Estimated by a model fitted to DFT

We ran estimated HSE on Br on Si's site next to interstitial K in diamond cubic Si in Fd-3m and found that its complex binding energy (Br_Si⁰ + Kᵢ⁺¹ -> (Br_Si–Kᵢ)⁺¹, energy released on pairing) is 0.61 eV. We ran estimated HSE on Ga on Si's site next to interstitial Li in 4H-SiC in P63mc and found that its complex binding energy (neutral pair from neutral constituents, energy released on pairing) is 3.69 eV. We ran surrogate HSE on migration of the cobalt interstitial in corundum aluminum oxide (q=0) and found that its migration barrier is 1.56 eV. When Al on Zr's site next to Se on O's site in monoclinic ZrO2 in P21/c is calculated with ML-estimated HSE (remark: shallow levels aren't counted), the E(+1/-1) - E_VBM is 2.08 eV. We ran surrogate HSE on fluorine on the oxygen site next to lithium at an interstitial site (F_O–Liᵢ) in monoclinic gallium(III) oxide and found that its complex binding energy (neutral pair from neutral constituents, energy released on pairing) is -0.39 eV.